Properties predicted by machine learning for known or invented materials:

According to ML-r2SCAN meta-GGA, AlO in P21/c has a hole mass of 1.04 m_e. At the ML-r2SCAN meta-GGA level, La10H9Br6N15 in P6322 shows a hole mass of 5.4 m_e. According to ML-r²SCAN+U, LaNiNpO6 in P-31c has a hole mass of 4.8 m_e. According to ML-r²SCAN+U, Zn3Co2Al4O12 in C2/m has a hole mass of 5.5 m_e. At the ML-r²SCAN+rVV10 level, Be4VSb2Te5 in I41/amd shows a hole mass of 0.80 m_e. According to ML-r²SCAN+rVV10, CaPuBr6 in R-3 has a hole mass of 3.9 m_e. According to ML-r²SCAN+rVV10, K4MgAs2 in R-3m has a hole mass of 4.6 m_e. According to an ML model of a calculation of effective masses (r²SCAN on HSE06's structure, without spin-orbit coupling), Be3Ga4ScGe3BN12 in Pc has a mean hole effective mass mh* of 1.67 m_e.